## BaMo3O10 (space group P21/c, monoclinic)
ML-r2SCANh results
E_form: -2.3 eV/atom

## AlHf3N5 (space group Cm, monoclinic)
ML-r²SCAN results
estimated band gap Eg: 1.5 eV

## BiNiCrO5 (space group P-1, triclinic)
ML-r2SCAN+U results
effective hole mass: 4 m₀

## Co3Mo gate electrode on Al2O3
ML-r²SCAN results
remark: a learned potential made the glass
unrelaxed W_sep: 1.8 J/m^2

## SrSnO3/Ba0.5Sr0.5HfO3 heterojunction, coherently strained to (001)-oriented LaIn0.5Lu0.5O3
an ML model of a dielectric-dependent hybrid with spin–orbit coupling results
remark: this method failed a lab check
hole barrier from SrSnO3 into Ba0.5Sr0.5HfO3: -0.1 eV

## Os(0001) deposited on wurtzite-structured AlN(11−20)
ML-r2SCAN+rVV10 with HSE06 band edges results
n-type Schottky barrier: 3.2 eV

## UHfNb2C4 (space group P2/m, monoclinic), (10-1)-oriented surface
ML-r²SCAN results
surface energy per unit area: 1.7 J/m^2

## FrS3 (space group P-1, triclinic)
ML-DD-r2SCANH with spin-orbit coupling results
estimated band gap Eg: 3.2 eV

## Li3VSe4 (space group P-43m, cubic), (110)-oriented surface, from the bulk band edges
ML-r²SCAN results
VBM depth below vacuum: 5.5 eV

## Mn2ReC3 (space group P63/mmc, hexagonal), (10-10)-oriented surface
ML-r²SCAN results
surface energy per unit area: 2.7 J/m^2

## PbSn0.5Ti0.5O3/PbSnO3 heterojunction, coherently strained to (001)-oriented Ba0.5Pb0.5TiO3
an ML model of a dielectric-dependent hybrid with spin–orbit coupling results
remark: this method failed a lab check
hole barrier from PbSn0.5Ti0.5O3 into PbSnO3: 0.3 eV

## YNiGe (space group Pnma, orthorhombic)
ML-PBEsol results
E_form: -0.8 eV/atom

## Fm-3m TiN(100) on F-43m CdTe(110)
ML-r2SCAN+rVV10 with HSE06 band edges results
remark: this method failed a lab check
n-type Schottky barrier: 0.2 eV

## ZnSSe (81.25% Se)/CdSSe (31.25% Se) heterojunction, coherently strained to (001)-oriented GaAs
ML-HSE06 with spin–orbit coupling results
remark: this method failed a lab check
hole barrier from ZnS0.1875Se0.8125 into CdS0.6875Se0.3125: 0.2 eV

## ZrNBr (space group Pmmn, orthorhombic), for T = 300 K
ML-r2SCAN+rVV10 results
lattice thermal conductivity without isotope scattering: 9 W/(m K)

## monolayer WSSe (Se side down) supported on Ag(100)
ML-r2SCAN+rVV10 results
unrelaxed work of adhesion: 0.7 J/m^2